Neural-network predictions for known or invented materials (not calculations).

Calculations on O vacancy in LaScO2Se [P21/m] with ML-DD-RSH-CAM (remark: further charges may be stable) yield a transition level above valence band (+1/0) of 2.82 eV. Calculations on the V_F defect in ZrScAgB₂F₁₅ [No. 2] with ML-DD-RSH-CAM (remark: further charges may be stable) yield a transition level above valence band (+1/0) of 4.39 eV. With ML-r²SCAN+rVV10 with HSE06 band edges, we obtain for the Re(0001)/C(110) (diamond type) interface an electron barrier of 4.21 eV. With ML-r²SCAN+rVV10, we obtain for the 1L-PdSe₂/Zn(0001) interface a unrelaxed work of separation of 0.54 J/m². With ML-r²SCAN+rVV10 with HSE06 band edges, we obtain for the Pd₃S(110)/B₄C(010) interface (remark: this method failed a lab check) an electron barrier of 2.42 eV. Calculations on a film of a-HfO₂ on GaAs with ML-r²SCAN with hybrid band edges, after melting in r²SCAN (remark: this method failed a lab check) yield an electron barrier of 2.07 eV. With ML-r2SCAN, we obtain for Cs2PtO3 [P21/c] a mean electron effective mass of 17.1 electron masses. Calculations on non-crystalline Si₀.₈₇B₀.₁Ge₀.₀₃Ox with ML-r²SCAN with HSE06's shift (remark: a learned potential made the glass; this method failed a lab check) yield a predicted Tauc gap of 7.33 eV. Calculations on InAs0.625P0.375/In0.625Ga0.375P0.5Sb0.5 on AlAs0.25Sb0.75(110) with ML-HSE06 with spin–orbit coupling (remark: this method failed a lab check) yield a hole barrier from the first layer into the second of -0.37 eV. With ML-r²SCAN with HSE06 band edges, we obtain for GdSi₂ on top of AlN(000-1) (remark: this method failed a lab check; 4f levels left out) an electron barrier of 2.84 eV. Calculations on the (111) surface of IrS2 [Pa-3] with an ML model of the study of adsorption in HSE06+D4 (starting from r²SCAN's structures) yield an adsorption energy of CO by HSE06+D4 of -1.79 eV. With ML-r2SCAN, we obtain for a (10-12) slab of Ti₂NbO₆ [No. 162] a work function of 4.36 eV.